Estimated by a model fitted to DFT

- wurtzite AlN, O interstitial paired with Al-site Na: ML-HSE06 pairing energy (energy cost of separating the pair) for Na_Al^• + O_i^• ⇌ (Na_Al–O_i)^•• 1.25 eV